However they are worded, all statements below give machine-learned estimates of the named method's results, not calculations or measurements. Some random noise has been added.

Estimated segregation energy (energy change on moving the dopant from inside the semiconductor to its most stable interface site) for C on the Si sublattice located at the Si(110)/LaGe boundary (remark: an idealized interface) (surrogate r2SCAN): about -1.1 eV.
What does surrogate HSE06 give for the binding energy (separated minus paired, all defects neutral) of interstitial Ru and Zn substituting for Ge side by side in SiGe, ordered as zinc blende (the real alloy is random)? 1.63 eV.
Surrogate HSE06 | a defect pair in Si with Cu at an interstitial site next to the Bi_Si substitutional defect | neutral-pair binding energy | -0.1 eV
The dopant segregation energy obtained with surrogate r2SCAN for Ru2Si on Ge(110) with a single Zn atom replacing Ge at the interface (remark: an idealized interface) is -0.8 eV.
With surrogate HSE06, the complex binding energy (sum of the two neutral formation energies minus that of the neutral pair) for substitutional Br on the O site and substitutional Sb on the O site in adjacent positions in the La2O3 lattice is about 2.0 eV.
Note that the surrogate HSE06 complex binding energy (sum of the two neutral formation energies minus that of the neutral pair) for a complex of interstitial Mo and Cu at an interstitial site at nearest-neighbour separation in Ge (Fd-3m) is 0.88 eV.
Within the surrogate HSE06 approximation, the binding energy for a complex of the Fe interstitial and a single Ni atom replacing La at nearest-neighbour separation in La2O3 (remark: all defects neutral) takes the value about 2.6 eV.
For the Zn-on-Ge substitution at the buried interface of Nb-covered Ge(001) (remark: an idealized interface), the dopant segregation energy expected from surrogate r2SCAN is -1.2 eV.
In the surrogate r2SCAN description of interstitial vanadium at the interface that Si(001) forms with LaGa2 (remark: an idealized interface), the segregation energy (minimum dopant energy over interface sites minus its energy within the semiconductor) is -1.2 eV.
The surrogate r2SCAN number for the interfacial segregation energy of N at an interstitial site where Zn meets Si(111) (remark: an idealized interface) is -1.1 eV.
Next is the ScSi/Ge(001) interface with interstitial Sc (remark: an idealized interface), where surrogate r2SCAN puts the bulk-to-interface segregation energy at about -2.7 eV.
Our surrogate HSE06 estimate of the binding energy (separated minus paired, all defects neutral) for the vanadium-on-Y substitution next to a vacant Y site in bixbyite Y2O3 is 5.8 eV.
Property: dopant segregation energy; system: the Al_Si substitutional defect located at the Si(001)/amorphous HfTiO4 boundary (remark: an idealized interface; a learned potential made the glass); surrogate r2SCAN value: -0.96 eV.
For the vacancy-dopant cluster C2Zn2V in silicon, the total binding energy (energy released on assembling the neutral cluster from isolated neutral defects) expected from surrogate HSE06 is 4.1 eV.
